# A fitted model's guesses for real and hypothetical materials (not calculations)

Calculations on Ir3Mo3Si [P63/m] with ML-r²SCAN+rVV10 yield a plasma frequency ω_p of 3.13 eV.
Calculations on Ta3W5Pt [P4/nmm] with ML-r2SCAN yield a plasma frequency ω_p of 4.17 eV.
With ML-r2SCAN, we obtain for Ga3Ni12Zn [P4/mmm] a plasma frequency ω_p of 3.89 eV.
Calculations on In5Mg4 [Cmmm] with ML-r2SCAN yield a plasma frequency ω_p of 7.70 eV.
With ML-r2SCAN, we obtain for Al2Cu4GaLa4P8 [C2] a plasma frequency ω_p of 2.55 eV.
Calculations on Hf2In2Nb3V [P3m1] with ML-r2SCAN yield a plasma frequency ω_p of 2.46 eV.
Calculations on CsPaPdTe3 [P21/m] with ML-r²SCAN+rVV10 yield a plasma frequency ω_p of 0.92 eV.
With ML-r2SCAN, we obtain for Ta3CoC [P422] a plasma frequency ω_p of 2.11 eV.
Calculations on Co5TcS8 [F-43m] with ML-r2SCAN yield a plasma frequency ω_p of 1.36 eV.
Calculations on La2Co2Ag [C2/c] with ML-r2SCAN yield a plasma frequency ω_p of 1.87 eV.
With ML-r2SCAN, we obtain for Ba3CdGa [Cmcm] a plasma frequency ω_p of 2.54 eV.
With ML-r2SCAN, we obtain for Al3GaSr2Zn4 [P-4m2] a plasma frequency ω_p of 5.80 eV.
With ML-r2SCAN, we obtain for MoFe6Al5 [Immm] a plasma frequency ω_p of 2.19 eV.
Calculations on AuCuSe3 [Cmcm] with ML-r2SCAN yield a plasma frequency ω_p of 2.63 eV.
With ML-r2SCAN, we obtain for Au5Cu4Pd4Pt16Sn2 [P-1] a plasma frequency ω_p of 3.72 eV.
With ML-r2SCAN, we obtain for orthorhombic dinickel germanide a r2SCAN plasma frequency of 4.22 eV.
With ML-r2SCAN, we obtain for CoMnMo [Imma] a plasma frequency ω_p of 3.01 eV.
Calculations on AgGa2SrZn [I-4m2] with ML-r2SCAN yield a plasma frequency ω_p of 5.88 eV.
Calculations on Ca3Te4Y [Cmmm] with ML-r²SCAN+rVV10 yield a plasma frequency ω_p of 3.22 eV.
Calculations on Ni3Pt2Rh [Cmmm] with ML-r2SCAN yield a plasma frequency ω_p of 5.79 eV.
Calculations on In2Pd9Zn [P4/mmm] with ML-r2SCAN yield a plasma frequency ω_p of 4.75 eV.
With ML-r2SCAN, we obtain for Al2LaNi2 [P4/nmm] a plasma frequency ω_p of 4.06 eV.
With ML-r²SCAN, from the Fermi surface, we obtain for Bi8PbRh2Se4 [Imm2] a directionally averaged Drude plasma energy of 1.81 eV.
With ML-r2SCAN, we obtain for Al8MgPd3 [P3m1] a plasma frequency ω_p of 3.90 eV.